Surrogate-model predictions

## TiAl (110) grown on VB2 (10-11)
estimated r²SCAN+rVV10 results
work of separation: 3.7 J/m²

## I4/mcm CoSn2(110) on I4/mcm Hf2Ge(112)
estimated r²SCAN+rVV10 results
work of separation: 3.05 J/m²

## Mg2Sn (110) grown on CdO (100)
estimated r²SCAN+rVV10 results
work of separation: 1.44 J/m²

## Hf5Ge3 (0001) grown on Ge2As2Te5 (0001)
estimated r²SCAN+rVV10 results
remark: this method failed a lab check: work of separation
work of separation: 2.55 J/m²

## Ce(111) on Zr-ended SrZrO3(101) (orthorhombic perovskite structure)
estimated r²SCAN+rVV10 results
remark: this method failed a lab check: a work of adhesion's change between two substrates
work of separation: 1.75 J/m²

## P63mc GaN(10-10) on Pnma CaTiO3(010)
estimated r²SCAN+rVV10 results
work of separation: 1.49 J/m²

## Ce (111) on a ZrN (001) substrate
estimated r²SCAN+rVV10 results
remark: this method has passed no lab check, and failed one on pairs that react
work of separation: 2.39 J/m²

## hexagonal C (0001) grown on Li2Se (111)
estimated r²SCAN+rVV10 results
remark: this method failed a lab check: work of separation
work of separation: 0.28 J/m²

## P63/mmc NiAs(10-11) on P-3m1 ZrTe2(0001)
estimated r²SCAN+rVV10 results
work of separation: 0.91 J/m²

## TaN (10-10) (P-6m2) grown on Tc (10-10)
estimated r²SCAN+rVV10 results
work of separation: 2.94 J/m²

## P-3m1 HfTe2(0001) on Pnma SrZnO2(001)
estimated r²SCAN+rVV10 results
remark: this method failed a lab check: work of separation
work of separation: 0.53 J/m²

## RuO2 (100) grown on NaI (100)
estimated r²SCAN+rVV10 results
remark: this method failed a lab check: work of separation
work of separation: 0.61 J/m²

## YIr2 (111) grown on Al (111)
estimated r²SCAN+rVV10 results
work of separation: 3.81 J/m²

## I4/m Ti4O5(100) on I-4 BPO4(100)
estimated r²SCAN+rVV10 results
remark: this method failed a lab check: work of separation
work of separation: 1.76 J/m²

## TaB (111) grown on BeSiN2 (100)
estimated r²SCAN+rVV10 results
remark: this method failed a lab check: work of separation
work of separation: 2.63 J/m²

## 4H SiC(11-20) on I41/amd SrCu2O2(100)
estimated r²SCAN+rVV10 results
work of separation: 2.22 J/m²

## Fm-3m Ni(111) on P42/mnm TiO2(110)
estimated r²SCAN+rVV10 results
remark: this method failed a lab check: work of separation
work of separation: 1.27 J/m²

## Zr(0001) on WSi2(110) (molybdenum disilicide structure)
estimated r²SCAN+rVV10 results
remark: this method has passed no lab check, and failed one on pairs that react
work of separation: 4.17 J/m²

## Si3Ge (112) [diamond structure (110)] grown on Ga2AsP (100) [zincblende (110)]
estimated r²SCAN+rVV10 results
work of separation: 2.59 J/m²

## Nb2B3 (010) grown on RbAu (110)
estimated r²SCAN+rVV10 results
remark: this method failed a lab check: work of separation
work of separation: 1.45 J/m²

## C2/c SrGa4O7(001) on Pm-3m Ca3SnO(110)
estimated r²SCAN+rVV10 results
work of separation: 2.01 J/m²

## Co2FeAl (111) grown on tetragonal YSi2 (001)
estimated r²SCAN+rVV10 results
work of separation: 4.16 J/m²

## hexagonal Co (0001) grown on ZnAl2Se4 (100)
estimated r²SCAN+rVV10 results
remark: this method failed a lab check: work of separation
work of separation: 1.25 J/m²

## PtSi (101) grown on CaCd2Sb2 (10-11)
estimated r²SCAN+rVV10 results
remark: this method failed a lab check: work of separation
work of separation: 1.31 J/m²